{"compound": "Ti3Zr on amorphous HfSiO4", "method": "ML-r²SCAN", "remark": "a learned potential made the glass; this method failed a lab check", "effective work function (EWF) [eV]": 3.94}
{"compound": "interface between Nb3Be and a-HfO2", "method": "ML-r²SCAN", "remark": "a learned potential made the glass; this method failed a lab check", "effective work function (EWF) [eV]": 3.75}
{"compound": "interface between crystalline V3Mo and a-HfO2", "method": "ML-r²SCAN", "remark": "a learned potential made the glass; this method failed a lab check", "effective work function (EWF) [eV]": 3.83}
{"compound": "interface between crystalline YZrN2 and a-Al2O3", "method": "ML-r²SCAN", "remark": "a learned potential made the glass; this method failed a lab check", "effective work function (EWF) [eV]": 3.07}
{"compound": "interface between crystalline Ti3Ca and a-HfO2", "method": "ML-r²SCAN", "remark": "a learned potential made the glass; this method failed a lab check", "effective work function (EWF) [eV]": 3.38}
{"compound": "Cr3Al on amorphous HfO2", "method": "ML-r²SCAN", "remark": "a learned potential made the glass; this method failed a lab check", "effective work function (EWF) [eV]": 3.75}
{"compound": "interface between Cd3Be and a-SiO2", "method": "ML-r²SCAN", "remark": "a learned potential made the glass; this method failed a lab check", "effective work function (EWF) [eV]": 3.80}
{"compound": "interface between crystalline Mo3AlC4 and a-HfO2", "method": "ML-r²SCAN", "remark": "a learned potential made the glass; this method failed a lab check", "effective work function (EWF) [eV]": 4.03}
{"compound": "NiPd on amorphous Al2O3", "method": "ML-r²SCAN", "remark": "a learned potential made the glass; this method failed a lab check", "effective work function (EWF) [eV]": 4.80}
{"compound": "Cr3Ta on amorphous ZrO2 with 7 O/nm² between them", "method": "ML-r²SCAN", "remark": "a learned potential made the glass; this method failed a lab check", "effective work function (EWF) [eV]": 4.30}
{"compound": "interface between Mo3Mn and a-ZrO2", "method": "ML-r²SCAN", "remark": "a learned potential made the glass; this method failed a lab check", "effective work function (EWF) [eV]": 4.02}
{"compound": "interface between HfSi and a-Al2O3, with 7 O/nm² at the interface", "method": "ML-r²SCAN", "remark": "a learned potential made the glass; this method failed a lab check", "effective work function (EWF) [eV]": 4.08}
{"compound": "interface between Ta3In and a-HfO2", "method": "ML-r²SCAN", "remark": "a learned potential made the glass; this method failed a lab check", "effective work function (EWF) [eV]": 3.85}
{"compound": "interface between BaCd and a-HfSiO4", "method": "ML-r²SCAN", "remark": "a learned potential made the glass; this method failed a lab check", "effective work function (EWF) [eV]": 3.63}
{"compound": "interface between Co3Ir and a-HfSiO4", "method": "ML-r²SCAN", "remark": "a learned potential made the glass; this method failed a lab check", "effective work function (EWF) [eV]": 4.63}
{"compound": "interface between largely disordered Tl3Sn and a-HfO2, with 4.5 O/nm² at the interface", "method": "ML-r²SCAN", "remark": "a learned potential made the glass; this method failed a lab check", "effective work function (EWF) [eV]": 4.95}
{"compound": "interface between CoRu and a-HfO2", "method": "ML-r²SCAN", "remark": "a learned potential made the glass; this method failed a lab check", "effective work function (EWF) [eV]": 4.39}
{"compound": "interface between CuZr and a-ZrO2", "method": "ML-r²SCAN", "remark": "a learned potential made the glass; this method failed a lab check", "effective work function (EWF) [eV]": 3.72}
{"compound": "interface between crystalline NbTiC2 and a-HfSiO4", "method": "ML-r²SCAN", "remark": "a learned potential made the glass; this method failed a lab check", "effective work function (EWF) [eV]": 4.40}
{"compound": "interface between largely disordered W and a-ZrO2, with 7 O/nm² at the interface", "method": "ML-r²SCAN", "remark": "a learned potential made the glass; this method failed a lab check", "effective work function (EWF) [eV]": 4.19}
{"compound": "interface between CuSi and a-ZrO2, with 2 O/nm² at the interface", "method": "ML-r²SCAN", "remark": "a learned potential made the glass; this method failed a lab check", "effective work function (EWF) [eV]": 4.01}
{"compound": "interface between Re3Ni and a-HfO2", "method": "ML-r²SCAN", "remark": "a learned potential made the glass; this method failed a lab check", "effective work function (EWF) [eV]": 4.19}
{"compound": "FeRu on amorphous Al2O3 with 4.5 O/nm² between them", "method": "ML-r²SCAN", "remark": "a learned potential made the glass; this method failed a lab check", "effective work function (EWF) [eV]": 5.15}
{"compound": "interface between Ni3Sb and a-ZrO2, with 4.5 O/nm² at the interface", "method": "ML-r²SCAN", "remark": "a learned potential made the glass; this method failed a lab check", "effective work function (EWF) [eV]": 4.88}